Estimated by a model fitted to DFT

At the ML-estimated HSE06 level, the nearest-neighbour configuration of I substituting for O and a single Re atom replacing Hf in hafnon, HfSiO4 shows a binding energy evaluated at the conduction band's bottom of 1.27 eV.

At the surrogate HSE06 level, the Ca_Al-Fe_Al complex in wurtzite AlN shows a complex binding energy, Ca_Al(-1) + Fe_Al(-1) → Ca_Al–Fe_Al(-2) of -0.43 eV.